Predictions of a model fitted to DFT for real and hypothetical materials (not simulated directly).

Calculations on ZnN₄H₈Cl₂ (space group No. 12) (for T = 300 K) with ML-r2SCAN+rVV10 yield an isotopically pure lattice thermal conductivity of 2.8 W/(m K).
Calculations on a (001)-oriented surface of HoMgIn (space group No. 139) with ML-r2SCAN yield a surface energy of 0.8 J/m².
With ML-r2SCAN, we obtain for Hf4In4Co8NiMoRu2 (space group F-43m) a bulk modulus of 173 GPa.
With ML-DD-RSH-CAM, we obtain for the point defect Hᵢ in TiAs₂O₇ (space group No. 15) (remark: further charges may be stable) a transition level above valence band (+1/0) of 4.7 eV.
With ML-r2SCAN, we obtain for a (100)-oriented surface of ThHfSi₃ (space group No. 7) a surface energy of 1.3 J/m².
Calculations on amorphous Si35Sb21Te44 with ML-r2SCAN (remark: a learned potential made the glass) yield a static dielectric constant of 18.
With ML-r2SCAN, we obtain for HoZr₈Al₄Rh₃C₁₆ (space group No. 164) a shear modulus of 133 GPa.
Calculations on the (131) surface of Sr4YNbO8 (space group Cmmm) with ML-r2SCAN yield a surface energy of 1.0 J/m².
Calculations on a (103)-oriented surface of HgBe₃O₄ (space group No. 119) with ML-r2SCAN yield a surface energy of 0.9 J/m².
Calculations on Br on S's site in Zn2SiS4 (space group C2) (in the growth that favours it most) with ML-r2SCAN with HSE06 band edges (remark: further charges may be stable) yield a formation energy with Fermi level in mid gap of 1.2 eV.
With ML-r2SCAN+rVV10, we obtain for Te₇H₁₄O₆ (space group No. 5) a hole mass of 1.3 m_e.
Calculations on MgSb₂Se₄ (space group No. 160) with ML-r2SCAN+rVV10 yield a mean lattice thermal conductivity with one isotope of each element at 300 K by the Boltzmann equation in r2SCAN of 1.5 W/(m K).
With ML-r2SCAN, we obtain for Hf3Ba on amorphous Al2O3 (remark: a learned potential made the glass) a unrelaxed work of separation of 2.2 J/m².
Calculations on B₀.₆₂Nb₀.₂Si₀.₁₈O₁.₇₉ glass with ML-r2SCAN+rVV10 (remark: a learned potential made the glass) yield a Young's modulus of 40 GPa.
Calculations on a β-In₀.₂₅Al₀.₇₅GaO₃/β-AlGaO₃ heterostructure, coherently strained to (001)-oriented β-Al₁.₂₅In₀.₅Ga₀.₂₅O₃ with an ML model of a dielectric-dependent hybrid + SOC (remark: this method failed a lab check) yield a hole barrier from the first layer into the second of 0.1 eV.
Calculations on NaCaP (space group P-62m) (at 300 K) with ML-r2SCAN yield an isotopically pure lattice thermal conductivity of 4 W/(m K).